Predictions of a model fitted to DFT for materials that may not exist

[ML-DFT-PBEsol] CdGaSbSe [R3m]: bulk elastic modulus = 51.3 GPa
[ML-DFT-HSE06] CaGeO₃ [Imma, #74], Mg atom occupying an O lattice site (remark: further charges may be stable): (1+/0) thermodynamic transition level above the valence band edge = 3.42 eV
[ML-DFT-r2SCAN] non-crystalline In₅₇Ta₃₅Se₈ (at.%) (remark: a learned potential made the glass): low-frequency dielectric constant = 21.9
[ML-DFT-r2SCAN] non-crystalline H₅₃N₂₁Si₁₈B₈ (ρ = 2.465 g/cm³) (remark: a learned potential made the glass): low-frequency dielectric constant = 7.44